Crystal & Method & Remark & Elastic modulus [GPa] \\
\hline
amorphous 39.9In$_2$O$_3$-60.1TiO$_2$ (mol%) & ML-r²SCAN+rVV10 & a learned potential made the glass & 112 \\